Machine-learning estimates, not calculations

When P4/mmm CuAu(101) on P6/mmm YGa2(0001) is calculated with surrogate r2SCAN+rVV10, the work of separation per unit area is 2.87 J/m^2. When I4/mcm Hf2Ge(101) on Pm-3m BaZrO3(100) is calculated with surrogate r2SCAN+rVV10 (remark: this method failed a lab check: work of separation), the work of separation per unit area is 1.73 J/m^2. When AlAs(110)/InN(11-20) is calculated with surrogate r2SCAN+rVV10, the work of separation per unit area is 1.61 J/m^2. When the Ir(001)–Ni2Si(101) interface is calculated with surrogate r2SCAN+rVV10 (remark: this method has passed no lab check, and failed one on pairs that react), the interface separation energy is 4.93 J/m^2. We ran surrogate r2SCAN+rVV10 on In(101)/TaC(100) and found that its work of separation per unit area is 1.17 J/m^2. We ran surrogate r2SCAN+rVV10 on Bi2GeO5(100)/GaSe(0001) [P63/mmc] and found that its work of separation per unit area is 0.25 J/m^2. We ran surrogate r2SCAN+rVV10 on Fm-3m Au(100) on Fm-3m HfB12(110) and found that its work of separation per unit area is 3.17 J/m^2. When Pnma GeSe(100) on Pnnm RuP2(010) is calculated with surrogate r2SCAN+rVV10, the work of separation per unit area is 0.77 J/m^2. We ran surrogate r2SCAN+rVV10 on Pnma HfSi(210) on R-3m KPrS2(0001) (remark: this method failed a lab check: work of separation) and found that its work of separation per unit area is 0.29 J/m^2. When Cmcm BaPdS2(010) on I41/a BaWO4(101) is calculated with surrogate r2SCAN+rVV10, the work of separation per unit area is 0.93 J/m^2. We ran surrogate r2SCAN+rVV10 on R-3m Ti8C5(0001) on P63/mmc Ti3AlC2(0001) and found that its work of separation per unit area is 5.41 J/m^2. When SrMg(110)/MoSe2(0001) is calculated with surrogate r2SCAN+rVV10 (remark: this method failed a lab check: work of separation), the work of separation per unit area is 0.88 J/m^2.